Neural-network predictions for real and hypothetical materials (not simulated directly)

Q: What does ML-r²SCAN give for Rh3Ti on HfO2 (remark: a learned potential made the glass; this method failed a lab check)?
A: The effective workfunction Φ_eff is 4.39 eV.

Task: estimate the ML-r²SCAN result for TcSi3 on amorphous Al2O3 (remark: a learned potential made the glass; this method failed a lab check).
Answer: effective workfunction Φ_eff 4.14 eV

Task: estimate the ML-r²SCAN result for Ca3Pt on amorphous HfSiO4 (remark: a learned potential made the glass; this method failed a lab check).
Answer: effective workfunction Φ_eff 3.68 eV

Q: What does ML-r²SCAN give for TlMo on ZrO2 (remark: a learned potential made the glass; this method failed a lab check)?
A: The effective workfunction Φ_eff is 4.02 eV.

Task: estimate the ML-r²SCAN result for crystalline Ba3MoC4 on HfO2 (remark: a learned potential made the glass; this method failed a lab check).
Answer: effective workfunction Φ_eff 3.38 eV

Task: estimate the ML-r²SCAN result for crystalline WZrC2 on HfO2 (remark: a learned potential made the glass; this method failed a lab check).
Answer: effective workfunction Φ_eff 4.00 eV

Q: What does ML-r²SCAN give for AlCd on amorphous SiO2 (remark: a learned potential made the glass; this method failed a lab check)?
A: The effective workfunction Φ_eff is 3.86 eV.

Task: estimate the ML-r²SCAN result for Sc3Mn on HfO2 (remark: a learned potential made the glass; this method failed a lab check).
Answer: effective workfunction Φ_eff 3.33 eV

Task: estimate the ML-r²SCAN result for largely disordered Hf3Pt on amorphous ZrO2 with 7 O/nm² between them (remark: a learned potential made the glass; this method failed a lab check).
Answer: effective workfunction Φ_eff 3.56 eV

Q: What does ML-r²SCAN give for Be3Ir on SiO2 (remark: a learned potential made the glass; this method failed a lab check)?
A: The effective workfunction Φ_eff is 3.86 eV.

Task: estimate the ML-r²SCAN result for NiSc on HfSiO4, with 2 interfacial O atoms per nm² (remark: a learned potential made the glass; this method failed a lab check).
Answer: effective workfunction Φ_eff 3.84 eV

Q: What does ML-r²SCAN give for AlTi on HfSiO4, with 4.5 interfacial O atoms per nm² (remark: a learned potential made the glass; this method failed a lab check)?
A: The effective workfunction Φ_eff is 4.06 eV.

Task: estimate the ML-r²SCAN result for BaY on ZrO2, with 7 interfacial O atoms per nm² (remark: a learned potential made the glass; this method failed a lab check).
Answer: effective workfunction Φ_eff 3.49 eV

Q: What does ML-r²SCAN give for Be3Ir on amorphous HfO2 (remark: a learned potential made the glass; this method failed a lab check)?
A: The effective workfunction Φ_eff is 3.59 eV.

Q: What does ML-r²SCAN give for ReCu on ZrO2 (remark: a learned potential made the glass; this method failed a lab check)?
A: The effective workfunction Φ_eff is 4.10 eV.

Q: What does ML-r²SCAN give for AgHf on Al2O3 (remark: a learned potential made the glass; this method failed a lab check)?
A: The effective workfunction Φ_eff is 3.78 eV.

Task: estimate the ML-r²SCAN result for crystalline MoSrC2 on amorphous HfO2 (remark: a learned potential made the glass; this method failed a lab check).
Answer: effective workfunction Φ_eff 3.48 eV

Task: estimate the ML-r²SCAN result for Au3Ti on SiO2 (remark: a learned potential made the glass; this method failed a lab check).
Answer: effective workfunction Φ_eff 4.33 eV

Q: What does ML-r²SCAN give for crystalline Cd3WN4 on HfO2, with 2 interfacial O atoms per nm² (remark: a learned potential made the glass; this method failed a lab check)?
A: The effective workfunction Φ_eff is 4.56 eV.

Q: What does ML-r²SCAN give for crystalline Zr3Mg on HfO2 (remark: a learned potential made the glass; this method failed a lab check)?
A: The effective workfunction Φ_eff is 3.53 eV.

Task: estimate the ML-r²SCAN result for crystalline ScTaC2 on Al2O3, with 4.5 interfacial O atoms per nm² (remark: a learned potential made the glass; this method failed a lab check).
Answer: effective workfunction Φ_eff 3.76 eV

Q: What does ML-r²SCAN give for Pd3Hf on Al2O3, with 2 interfacial O atoms per nm² (remark: a learned potential made the glass; this method failed a lab check)?
A: The effective workfunction Φ_eff is 4.65 eV.

Task: estimate the ML-r²SCAN result for largely disordered TiAl on HfO2, with 7 interfacial O atoms per nm² (remark: a learned potential made the glass; this method failed a lab check).
Answer: effective workfunction Φ_eff 3.72 eV

Q: What does ML-r²SCAN give for largely disordered Lu on HfO2 (remark: a learned potential made the glass; this method failed a lab check)?
A: The effective workfunction Φ_eff is 3.39 eV.

Q: What does ML-r²SCAN give for Ni3Ru on HfSiO4 (remark: a learned potential made the glass; this method failed a lab check)?
A: The effective workfunction Φ_eff is 4.56 eV.

Task: estimate the ML-r²SCAN result for largely disordered LuZr on ZrO2, with 7 interfacial O atoms per nm² (remark: a learned potential made the glass; this method failed a lab check).
Answer: effective workfunction Φ_eff 3.45 eV

Task: estimate the ML-r²SCAN result for largely disordered AgPb on HfSiO4, with 2 interfacial O atoms per nm² (remark: a learned potential made the glass; this method failed a lab check).
Answer: effective workfunction Φ_eff 4.77 eV

Task: estimate the ML-r²SCAN result for Ti3V on HfO2, with 7 interfacial O atoms per nm² (remark: a learned potential made the glass; this method failed a lab check).
Answer: effective workfunction Φ_eff 3.63 eV

Task: estimate the ML-r²SCAN result for BaCo on Al2O3 (remark: a learned potential made the glass; this method failed a lab check).
Answer: effective workfunction Φ_eff 3.23 eV

Task: estimate the ML-r²SCAN result for crystalline Ta3ScN4 on HfO2 (remark: a learned potential made the glass; this method failed a lab check).
Answer: effective workfunction Φ_eff 4.08 eV

Task: estimate the ML-r²SCAN result for Ti3Tl on Al2O3 (remark: a learned potential made the glass; this method failed a lab check).
Answer: effective workfunction Φ_eff 3.86 eV

Task: estimate the ML-r²SCAN result for largely disordered MgNi on ZrO2 (remark: a learned potential made the glass; this method failed a lab check).
Answer: effective workfunction Φ_eff 3.59 eV